Estimated by a model fitted to DFT

ML-estimated HSE06 gives migration of interstitial W in Si (Fd-3m) (diamond-cubic, charge +1) an energy barrier for diffusion (excluding formation) of 1.77 eV.
surrogate r2SCAN predicts that Ti on interstitial sites with charge 0 in SnO (P4/nmm) (tetragonal) has a migration barrier of 1.06 eV.
estimated r2SCAN gives Sb on interstitial sites with charge +3 in zinc-blende AlAs a migration barrier of 1.73 eV.
estimated HSE06 gives La migration by the interstitial mechanism in ZnTe (F-43m) (zinc-blende, charge +1) a kinetic barrier to long-range diffusion of 1.26 eV.
ML-r2SCAN gives Ge_Sn + V_Sn complex in charge state -4 in rutile SnO2 a migration enthalpy of 2.28 eV.
ML-estimated HSE06 predicts that the +3 state of Fe atom at an interstitial site in SiO2 (α-quartz) has a migration enthalpy of 0.24 eV.
ML-HSE06 gives interstitially diffusing Te [0] in bixbyite Y2O3 a rate-limiting migration barrier of 1.15 eV.
surrogate r2SCAN gives Zn(i), q = 0 in ZrO2 (tetragonal) a rate-limiting migration barrier of 1.31 eV.
surrogate r2SCAN gives the -1 state of interstitial Ga in ZnSe (F-43m) (zinc-blende) a diffusion barrier of 0.92 eV.
estimated HSE06 predicts that H migration by the interstitial mechanism in MoS2 (P63/mmc) (bulk 2H, charge -1) has an energy barrier for diffusion (excluding formation) of 1.09 eV.
ML-r2SCAN predicts that interstitial Ru with charge 0 in TiO2 (P42/mnm) (rutile) has a migration barrier of 1.22 eV.
ML-estimated HSE06 predicts that the +2 state of the Si interstitial in zinc-blende GaSb has a migration barrier of 1 eV.
ML-predicted r2SCAN predicts that the +1 state of C-site K with an adjacent C vacancy in 3C-SiC has an energy barrier for diffusion (excluding formation) of 5.18 eV.
surrogate r2SCAN gives interstitial vanadium diffusion in gallium monoarsenide (GaAs) (F-43m) (zinc-blende, q=+1) a migration barrier of 0.9 eV.
estimated HSE06 predicts that migration of interstitial gallium in Si2N2O (Cmc21) (orthorhombic, charge +3) has a long-range migration barrier of 0.83 eV.
ML-HSE06 gives vacancy-mediated Ni_Mg (V_Mg partner) in the 0 charge state in MgO (rock-salt) an energy barrier for diffusion (excluding formation) of 2.47 eV.
surrogate DFT (r2SCAN) predicts that vanadium diffusing interstitially in monoclinic hafnia (charge state +3) has a migration barrier of 2.62 eV.
surrogate r2SCAN gives Be(Si) diffusing via V(Si) in NiSi2 (fluorite-type) a migration enthalpy of 1.6 eV.
ML-r2SCAN predicts that interstitially diffusing Co in the +2 charge state in hafnon, HfSiO4 has a kinetic barrier to long-range diffusion of 0.57 eV.
ML-estimated r2SCAN predicts that Mn migration by the interstitial mechanism in LiTaO3 (R3c) (rhombohedral, charge 0) has a kinetic barrier to long-range diffusion of 0.95 eV.
surrogate r2SCAN predicts that Ta migration by the interstitial mechanism in BAs (F-43m) (zinc-blende, charge +2) has a rate-limiting migration barrier of 2.64 eV.
estimated r2SCAN predicts that the +2 state of diffusing S interstitials in Y3Al5O12 (garnet) has a diffusion barrier of 1.24 eV.
estimated r2SCAN gives interstitial Ge atoms in charge state +1 in InP (F-43m) (zinc-blende) a migration enthalpy of 0.9 eV.
ML-r2SCAN predicts that vacancy-assisted S on Te sites (with V_Te) in the 0 charge state in zinc-blende CdTe has an energy barrier for diffusion (excluding formation) of 1.59 eV.